LaY2BiSe6 (#149), at 300 K by ML-r2SCAN+rVV10 => frequency below which heat is carried (90%) 94 cm-1
calcium orthotellurate (#146), at 300 K by ML-r2SCAN+U => frequency below which heat is carried (90%) 165 cm-1
Ba3Sr2PbTe6 (#12), at 300 K by ML-r2SCAN+rVV10 => frequency below which heat is carried (90%) 81 cm-1
BiYTe3 (#160), at 300 K by ML-r2SCAN+rVV10 => frequency below which heat is carried (90%) 72 cm-1
Ac2HfS5 (Pnma), at 300 K by ML-r2SCAN+rVV10 => frequency below which heat is carried (90%) 97 cm-1
Ba3In2As4 (#15), at 300 K by ML-r2SCAN+rVV10 => frequency below which heat is carried (90%) 86 cm-1
Ti(NO4)F (#2), at 300 K by ML-r²SCAN => frequency below which heat is carried (90%) 358 cm-1
Cu2LuCrO4 (P-3m1), at 300 K by ML-r2SCAN+U => frequency below which heat is carried (90%) 171 cm-1
BaLa2NiO5 (#140), at 300 K by ML-r²SCAN => frequency below which heat is carried (90%) 261 cm-1
Cs3In2F9 (#194), at 300 K by ML-r²SCAN => frequency below which heat is carried (90%) 149 cm-1
YGePO6 (#14), at 300 K by ML-r²SCAN => frequency below which heat is carried (90%) 185 cm-1
ZnMgS2 (#31), at 300 K by ML-r²SCAN => frequency below which heat is carried (90%) 128 cm-1
Cs3Ba6TlCu2O14 (#167), at 300 K by ML-r²SCAN => frequency below which heat is carried (90%) 129 cm-1
CuHg2BSe4 (#82), at 300 K by ML-r²SCAN => frequency below which heat is carried (90%) 88 cm-1
Bi2O5 (P21), at 300 K by ML-r²SCAN => frequency below which heat is carried (90%) 147 cm-1
Sr2Y2O5 (#123), at 300 K by ML-r²SCAN => frequency below which heat is carried (90%) 289 cm-1
Ca2MgMoN4 (Pmn21), at 300 K by ML-r²SCAN => frequency below which heat is carried (90%) 186 cm-1
MoHCl (#166), at 300 K by ML-r2SCAN+rVV10 => frequency below which heat is carried (90%) 108 cm-1
boron phosphide (#216), at 300 K by ML-r²SCAN => frequency below which heat is carried (90%) 318 cm-1
SmLu7Cr7O28F10 (#157), at 300 K by ML-r²SCAN => frequency below which heat is carried (90%) 138 cm-1
BaSc2Te4 (#62), at 300 K by ML-r²SCAN => frequency below which heat is carried (90%) 96 cm-1
Rb2BaSrUS6 (#12), at 300 K by ML-r²SCAN => frequency below which heat is carried (90%) 119 cm-1
MnLa2Se4 (#164), at 300 K by ML-r²SCAN => frequency below which heat is carried (90%) 108 cm-1
Ca7Zr15TaMn8O48 (#105), at 300 K by ML-r2SCAN+U => frequency below which heat is carried (90%) 186 cm-1
BiAg(SeO3)2 (#19), at 300 K by ML-r²SCAN => frequency below which heat is carried (90%) 144 cm-1
Rb2Se3 (#36), at 300 K by ML-r2SCAN+rVV10 => frequency below which heat is carried (90%) 62 cm-1
Mg2ZnGaBi2P3S3 (#14), at 300 K by ML-r2SCAN+rVV10 => frequency below which heat is carried (90%) 124 cm-1
NaCo4GaS8 (#216), at 300 K by ML-r²SCAN => frequency below which heat is carried (90%) 165 cm-1
calcium lanthanum sulfide (#63), at 300 K by ML-r²SCAN => frequency below which heat is carried (90%) 151 cm-1
Ti3Co2SiO7F8 (#62), at 300 K by ML-r²SCAN => frequency below which heat is carried (90%) 276 cm-1
RbFr2Sb (#6), at 300 K by ML-r2SCAN+rVV10 => frequency below which heat is carried (90%) 65 cm-1
Cs4AgPd2PbCl3F8 (#2), at 300 K by ML-r2SCAN+rVV10 => frequency below which heat is carried (90%) 122 cm-1